Surrogate-model predictions for real and hypothetical materials:

crystal & symmetry & system & functional & remark & result \\
\hline
InSc₇F₂₄ & P-1, #2 & - & ML-r²SCAN+rVV10 & - & hole mass 16 m_e \\
Sb₁₅As₃IrPdSe₁₅ (010) & P222, #16 & - & an ML model of the study of adsorption in HSE06 (starting from r²SCAN's structures) & - & adsorption energy of CO by HSE06 -0.4 eV \\
SnCa₃O & Pm-3m, #221 & S_O & an ML model of the study of a defect (r²SCAN, against HSE06's band edges) & further charges may be stable & defect's formation energy in mid-gap, under the growth that favours it 1.6 eV \\
ordered ZnGe₀.₅Si₀.₅N₂ (100) & P2₁, #4 & from the bulk band edges & ML-DFT (r2SCAN) & - & ionization energy 6.4 eV \\
amorphous As₃₁S₃₀Si₂₆Ge₁₃ & - & - & an ML model of a learned potential & - & density 3.2 g/cm³ \\
LaZr3N4 & Pm-3m & - & ML-DFT (r2SCAN) & - & estimated band gap 0.0 eV \\
Th2TiRu6F & R3c & - & ML-DFT (r2SCAN) & - & shear modulus 37 GPa \\
CaY2Cr3Cu2Si4Pt3 & I-4m2 & - & ML-DFT (r2SCAN) & - & plasma frequency 2.2 eV \\
amorphous Hf₀.₉₁Sc₀.₀₉O₁.₁₉N₀.₅₁ & - & - & ML-DFT (r2SCAN) & a learned potential made the glass & static dielectric constant 23 \\
UAgCsSe₃ & Cmcm, #63 & - & ML-r²SCAN+rVV10, without spin-orbit coupling, averaged at 300 K, over all directions & - & mean hole mass 4 mₑ \\
Fe2Ge3O8 & Cm & - & ML-hybrid DFT (HSE06) & - & electronic permittivity 3.8 \\
PtRb₂S₂ & Immm, #71 & at 300 K & ML-DFT (r2SCAN) & - & isotopically pure lattice thermal conductivity 4 W/(m K) \\